Predictions of a model fitted to DFT for known or invented materials (not calculations):

Calculations on monoclinic Ca2NiN2 [C2/m] with ML-r²SCAN yield a hole mass of 2.18 m_e.

With ML-r²SCAN, we obtain for Li2Ag4Te2Se [P-3m1] (temperature: 300) a mean lattice thermal conductivity with one isotope of each element at 300 K by the Boltzmann equation in r2SCAN of 0.44 W/(m K).

Calculations on monoclinic Bi4As3Au3O15 [P21] with ML-r²SCAN+D4 (remark: without LO-TO splitting) yield a highest zone-center phonon frequency of 843 cm⁻¹.

With ML-r²SCAN, we obtain for the (10-10) facet of hexagonal H2S2 (hydrogen persulfide) [P63/mmc] an ionization potential of 5.63 eV.